Machine-learning estimates, not calculations

ML-estimated r2SCAN+rVV10 gives F-43m ScPdSb(100) on Fm-3m BaF2(110) an interfacial work of separation of 0.8 J m-2.
ML-estimated r2SCAN+rVV10 gives the TaN(10−11) (ε-TaN structure)–Al(001) interface (remark: this method has passed no lab check, and failed one on pairs that react) an interfacial work of separation of 2.6 J m-2.
ML-estimated r2SCAN+rVV10 gives Fm-3m Co(111) on Pnma ThS2(100) (remark: this method failed a lab check: work of separation) an interfacial work of separation of 1.8 J m-2.
ML-estimated r2SCAN+rVV10 gives Pbam Y4C5(100) on Pm-3m FeRh(100) an interfacial work of separation of 2.2 J m-2.
ML-estimated r2SCAN+rVV10 gives Pm-3m YZn(111) on R-3m GeSb2Te4(0001) (remark: this method failed a lab check: work of separation) an interfacial work of separation of 2.6 J m-2.
ML-estimated r2SCAN+rVV10 predicts that P-3m1 MgAl2C2(0001) on P63/mmc InGaO3(0001) has an interfacial work of separation of 1.5 J m-2.
ML-estimated r2SCAN+rVV10 gives I4/mmm Mn2Au(001) on Fd-3m La2Sn2O7(100) (remark: this method failed a lab check: work of separation) an interfacial work of separation of 2.7 J m-2.
ML-estimated r2SCAN+rVV10 gives P4/mmm TiAlN2(001) [rock salt (100)] on P-3m1 Li2CeP2(10-11) (remark: this method failed a lab check: work of separation) an interfacial work of separation of 1.2 J m-2.
ML-estimated r2SCAN+rVV10 predicts that Fm-3m CdF2(110) on R-3m LiCoO2(10-14) has an interfacial work of separation of 1.4 J m-2.
ML-estimated r2SCAN+rVV10 gives Cmcm V2B3(111) on P-3m1 Li2CeP2(0001) (remark: this method failed a lab check: work of separation) an interfacial work of separation of 1.6 J m-2.
ML-estimated r2SCAN+rVV10 gives P3221 SiO2(10-10) on Cmce BaSiN2(010) an interfacial work of separation of 1.2 J m-2.
ML-estimated r2SCAN+rVV10 gives Fm-3m Au(111) on Cmcm NiB(010) an interfacial work of separation of 2.3 J m-2.
ML-estimated r2SCAN+rVV10 gives I4/mcm Co2B(101) on Fm-3m Au(111) an interfacial work of separation of 3 J m-2.
ML-estimated r2SCAN+rVV10 gives Fd-3m LaRh2(100) on Pm-3n Nb3Sn(100) an interfacial work of separation of 4.4 J m-2.
ML-estimated r2SCAN+rVV10 gives Fd-3m Pd13Te3(111) on Pnma GeSe(100) (remark: this method failed a lab check: work of separation) an interfacial work of separation of 1.8 J m-2.
ML-estimated r2SCAN+rVV10 predicts that P63/mmc Os(10-10) on P4/mmm PdHg(101) has an interfacial work of separation of 3.2 J m-2.
ML-estimated r2SCAN+rVV10 predicts that Cmmm Ta5B6(010) on R3m MoS2(0001) (remark: this method failed a lab check: work of separation) has an interfacial work of separation of 0.5 J m-2.
ML-estimated r2SCAN+rVV10 predicts that R-3m Sb(0001) on P63/mmc Li3P(10-10) (remark: this method failed a lab check: work of separation) has an interfacial work of separation of 0.4 J m-2.
ML-estimated r2SCAN+rVV10 gives Fm-3m HfO2(111) on R-3m B6P(0001) an interfacial work of separation of 2.2 J m-2.
ML-estimated r2SCAN+rVV10 gives Fm-3m ErSb(100) on I4/mmm Bi2O2Se(101) (remark: this method failed a lab check: work of separation) an interfacial work of separation of 0.8 J m-2.
ML-estimated r2SCAN+rVV10 gives Cmce Ga(100) on R-3m PdCoO2(0001) an interfacial work of separation of 4.3 J m-2.
ML-estimated r2SCAN+rVV10 gives I222 Ag2BaSnSe4(010) on R-3m RbDyS2(0001) an interfacial work of separation of 0.3 J m-2.
ML-estimated r2SCAN+rVV10 predicts that Im-3m V(100) on P63/mmc PtSn(10-10) has an interfacial work of separation of 3.3 J m-2.
ML-estimated r2SCAN+rVV10 predicts that Pm-3m Fe4N(110) on Im-3m W(100) has an interfacial work of separation of 5.2 J m-2.